Machine-learning estimates, not calculations

Q: What does estimated r2SCAN+rVV10 give for F-43m InP(100) on F-43m BN(100)?
A: The work of separation is 2.2 J m⁻².

Q: What does estimated r2SCAN+rVV10 give for Nb2B3(010)/SrO2(001) (remark: this method failed a lab check: work of separation)?
A: The work of separation is 5.1 J m⁻².

Task: estimate the estimated r2SCAN+rVV10 result for Ni3B(010)/rhombohedral Ga2O3(0001) (remark: this method failed a lab check: work of separation).
Answer: work of separation 2.6 J m⁻²

Task: estimate the estimated r2SCAN+rVV10 result for Cmcm Pd3Te2(010) on Pnma Co2Si(100).
Answer: work of separation 3 J m⁻²

Q: What does estimated r2SCAN+rVV10 give for R-3m Ca2Pt3O8(0001) on Imma MgB7(001)?
A: The work of separation is 1.7 J m⁻².

Task: estimate the estimated r2SCAN+rVV10 result for P-6m2 TaN(11-20) on P21/c MoO2(100).
Answer: work of separation 3.5 J m⁻²

Q: What does estimated r2SCAN+rVV10 give for CuAu(101)/monoclinic MoO2(010)?
A: The work of separation is 0.9 J m⁻².

Q: What does estimated r2SCAN+rVV10 give for ScPt(111)/IrO2(101)?
A: The work of separation is 4.5 J m⁻².

Q: What does estimated r2SCAN+rVV10 give for P21/c MoO2(100) on R3m NiS(11-20)?
A: The work of separation is 0.8 J m⁻².

Task: estimate the estimated r2SCAN+rVV10 result for Imm2 Cu2GeTe3(010) on P42/mnm GeO2(100) (remark: this method failed a lab check: work of separation).
Answer: work of separation 0.4 J m⁻²

Q: What does estimated r2SCAN+rVV10 give for IrSi(011)/RuO2(101)?
A: The work of separation is 2.2 J m⁻².

Q: What does estimated r2SCAN+rVV10 give for ZnV2O6(10-1)/SiO2(101) [I-42d]?
A: The work of separation is 2.1 J m⁻².

Task: estimate the estimated r2SCAN+rVV10 result for TiW(111) [bcc (111)]/BaF2(111) (remark: this method failed a lab check: work of separation).
Answer: work of separation 1.6 J m⁻²

Task: estimate the estimated r2SCAN+rVV10 result for TbVO4(110)/hexagonal GaN(10-10).
Answer: work of separation 1.1 J m⁻²

Task: estimate the estimated r2SCAN+rVV10 result for Hf(10-10)/TmAu(100).
Answer: work of separation 3.3 J m⁻²

Task: estimate the estimated r2SCAN+rVV10 result for IrSi(010)/MoSi2(101).
Answer: work of separation 3.6 J m⁻²

Q: What does estimated r2SCAN+rVV10 give for MnIr(112)/α-W(110)?
A: The work of separation is 4.7 J m⁻².

Task: estimate the estimated r2SCAN+rVV10 result for rhombohedral MoS2(0001)/AlNbO4(001).
Answer: work of separation 0.4 J m⁻²

Q: What does estimated r2SCAN+rVV10 give for tetragonal PbTiO3(100)/BaMg2Bi2(0001)?
A: The work of separation is 1.3 J m⁻².

Task: estimate the estimated r2SCAN+rVV10 result for Pd2B(010)/Rh(110).
Answer: work of separation 4.2 J m⁻²

Task: estimate the estimated r2SCAN+rVV10 result for AlB2-type YSi2(10-10)/SrMg(100).
Answer: work of separation 1.8 J m⁻²

Task: estimate the estimated r2SCAN+rVV10 result for TbZn(100)/Pd4S(001).
Answer: work of separation 4.7 J m⁻²

Q: What does estimated r2SCAN+rVV10 give for WC(11-20)/Ca2SiO4(100) (remark: this method failed a lab check: work of separation)?
A: The work of separation is 1.8 J m⁻².

Task: estimate the estimated r2SCAN+rVV10 result for YSi(001)/CoSi2(110).
Answer: work of separation 2.6 J m⁻²

Task: estimate the estimated r2SCAN+rVV10 result for the Pd(001)–zircon-type ScPO4(100) interface (remark: this method failed a lab check: a work of adhesion's change between two substrates).
Answer: work of separation 0.8 J m⁻²

Q: What does estimated r2SCAN+rVV10 give for LiTl(110)/Al(111)?
A: The work of separation is 1.2 J m⁻².

Q: What does estimated r2SCAN+rVV10 give for V(111)/Ir4Si5(100)?
A: The work of separation is 4.9 J m⁻².

Task: estimate the estimated r2SCAN+rVV10 result for Cu2O(110)/BeSe(110).
Answer: work of separation 0.8 J m⁻²

Q: What does estimated r2SCAN+rVV10 give for RbCl(100)/SrTe(100)?
A: The work of separation is 0.5 J m⁻².

Q: What does estimated r2SCAN+rVV10 give for Hf2Ge(101)/Ti2AlN(0001)?
A: The work of separation is 3.8 J m⁻².

Q: What does estimated r2SCAN+rVV10 give for Nb3Te(110)/AlN(10-10) (remark: this method failed a lab check: work of separation)?
A: The work of separation is 2.7 J m⁻².

Task: estimate the estimated r2SCAN+rVV10 result for P4/mmm PdHg(101) on Fd-3m Mg2GeO4(111) (remark: this method failed a lab check: work of separation).
Answer: work of separation 1.4 J m⁻²